Surrogate-model predictions for real and hypothetical materials (not first-principles results)

Within ML-r2SCAN+rVV10, a-Si0.89Al0.11O0.932N0.675 (remark: a learned potential made the glass) is found to have a mass density of 2.71 g/cc.
Ir7Ca in Fm-3m was studied in ML-r2SCAN, quasi-harmonic to first order, where its r²SCAN orientation-averaged coefficient of linear thermal expansion at room temperature equals 8.0 ppm/°C.
CuAlGe2As4 in I-4, #82 was studied in ML-HSE06, where its estimated E_gap equals 0.86 eV.
Within ML-r2SCAN+U, Ba2FeCrO5 in P-6m2, #187 is found to have a bulk modulus of 121 GPa.